Values estimated by a neural network for possibly hypothetical materials (not calculations)

ML-r2SCAN+rVV10 predicts that fcc Au(110) covered by body-centered tetragonal In(001) has a contact potential difference V_CPD of -1.0 eV.
ML-r2SCAN+rVV10 predicts that cubic HfC(100) covered by tetragonal Ta3B2(110) has a contact potential difference V_CPD of 0.8 eV.
ML-r2SCAN+rVV10 predicts that MAX-phase Zr2InN(0001) covered by cubic LaMg2(100) has a contact potential difference V_CPD of -1.4 eV.
ML-r2SCAN+rVV10 gives hcp Os(0001) covered by tetragonal NbAs(001) a contact potential difference V_CPD of -1.3 eV.
ML-r2SCAN+rVV10 predicts that Fm-3m TiC(100) on Fm-3m YH2(111) has a contact potential difference V_CPD of 1.7 eV.
ML-r2SCAN+rVV10 predicts that cubic ScAl3(110) covered by delafossite PtCoO2(0001) has a contact potential difference V_CPD of 1.5 eV.
ML-r2SCAN+rVV10 gives P-6m2 LiPd(0001) on P63/mmc Ti3SiC2(0001) a contact potential difference V_CPD of 0.2 eV.
ML-r2SCAN+rVV10 gives tetragonal Nb21S8(110) covered by hexagonal PdTe(10-10) a contact potential difference V_CPD of 1.3 eV.
ML-r2SCAN+rVV10 predicts that tetragonal HfH2(101) covered by pyrochlore Bi2Ru2O7(111) has a contact potential difference V_CPD of 0.9 eV.
ML-r2SCAN+rVV10 gives orthorhombic Ag3Sn(100) covered by bcc Li(110) a contact potential difference V_CPD of -1.2 eV.
ML-r2SCAN+rVV10 predicts that orthorhombic V6Si5(011) covered by AlB2-type ThNi2(10-10) has a contact potential difference V_CPD of 0.4 eV.
ML-r2SCAN+rVV10 predicts that tetragonal MoO2(101) covered by hexagonal Zr(10-10), lattice match 2 has a contact potential difference V_CPD of 0.2 eV.
ML-r2SCAN+rVV10 gives orthorhombic Mo2C(010) covered by fcc Al(111) a contact potential difference V_CPD of -0.2 eV.
ML-r2SCAN+rVV10 gives Im-3m V(110) on Fm-3m Co(100) a contact potential difference V_CPD of 0.6 eV.
ML-r2SCAN+rVV10 gives I41/amd Sn(110) on Im-3m Mo(100), fit 4 a contact potential difference V_CPD of 0.6 eV.
ML-r2SCAN+rVV10 gives orthorhombic Nb3B4(001) covered by C15 NdPt2(110) a contact potential difference V_CPD of -0.2 eV.